BiOCl monolayer supported on Pt(111) / ML-r²SCAN+rVV10 with HSE06 band edges (remark: this method failed a lab check) / n-type Schottky barrier: 0.49 eV
antimonene monolayer supported on Os(10-10) / ML-r²SCAN+rVV10 with HSE06 band edges (remark: this method failed a lab check) / n-type Schottky barrier: 1.01 eV
antimonene monolayer supported on CuZn(110) / ML-r²SCAN+rVV10 with HSE06 band edges (remark: this method failed a lab check) / n-type Schottky barrier: 0.62 eV
PbI2 monolayer supported on CoSi2(111) / ML-r²SCAN+rVV10 with HSE06 band edges (remark: this method failed a lab check) / n-type Schottky barrier: 0.74 eV
monolayer ZrS2 on VN(100) / ML-r²SCAN+rVV10 with HSE06 band edges (remark: this method failed a lab check) / n-type Schottky barrier: 0.31 eV
GaSe monolayer supported on PtTe2 / ML-r²SCAN+rVV10 with HSE06 band edges (remark: this method failed a lab check) / n-type Schottky barrier: 0.98 eV
phosphorene monolayer supported on Cu(110) / ML-r²SCAN+rVV10 with HSE06 band edges (remark: this method failed a lab check) / n-type Schottky barrier: 0.44 eV
monolayer Sb2Te3 on RuAl(110) / ML-r²SCAN+rVV10 with HSE06 band edges (remark: this method failed a lab check) / n-type Schottky barrier: -0.14 eV